Approximate values from a learned model for possibly hypothetical materials (not first-principles results)

compound  space group  theory  E_f [eV/atom]
Ga₂Au₄Y₃  C2/m  ML-r²SCAN  -0.9
Mg₂Ge₃O₈  P6₃mc  ML-r²SCANh  -2.2
MnRhZnSn  I-4m2  ML-r²SCAN  -0.3
MoMn₃Se₆  R3  ML-r²SCAN  -0.7
Cu₃Ga₂Cr₆Mn₆S₂₁  Pm  ML-r²SCAN  -0.9
ZnRh₃Ag₃  Cmmm  ML-r²SCAN  0.0
ScBeRu  Pnma  ML-r²SCAN  -0.4
NpMgLi₂Se₄  P2/m  ML-r²SCANh  -1.6
NiAgMg₂  Im3̄m  ML-r²SCAN  -0.1
RbLiF2  C2/c  ML-r²SCAN  -3.0
Sc7CuBr10F  R-3m  ML-rev-vdW-DF2  -1.6
Bi₃Pd₄Ca₂  Cmce  ML-r²SCAN  -0.6
Ir₂SiO₅  I4₁/amd  ML-r²SCAN+U  -1.5
SnZr₂ScC  Imm2  ML-r²SCAN  -0.7
lithium lutetium fluoride  P4̄2c  ML-r²SCAN  -3.9
TmMg₃Si₂O₇  P6₃  ML-r²SCAN  -3.0
Hg₂NiTb₃Ca₂As  P6₃/mmc  ML-r²SCAN  -0.7
SrLa8MnSi6O26  P3  ML-r²SCAN+U  -3.6
CoNiLa₂O₆  I4/m  ML-r²SCAN+U  -2.5
InKF₅  Immm  ML-r²SCAN  -2.5
Fe₁₃Zr₆Lu₃Ge₇  Ibam  ML-r²SCAN  -0.4
V₆Tl₃Ta₃S₁₄  P6̄m2  ML-r²SCAN  -1.1
Sn₃Ga₂Y₃  Cmcm  ML-r²SCAN  -0.7
Ga₃Mg₂Y₃  Immm  ML-r²SCAN  -0.5
Zn3Cd2In3AsSe8  C2/c  ML-r²SCAN+rVV10  -0.7
Fe3Ir13  Amm2  ML-r²SCAN  -0.1
AlNbCaC  P6₃mc  ML-r²SCAN  -0.3
PdTl₃Na₃O₈  R3̄m  ML-r²SCAN  -1.1
Cr₃SiRu₂₀  P1  ML-r²SCAN  0.0
In₃CsO₉  P6/mmm  ML-r²SCAN+rVV10  -0.9
Zn₂Pt₄Zr₃  C2/m  ML-r²SCAN  -0.9
Ni₅PdY₆  Cmmm  ML-r²SCAN  -0.4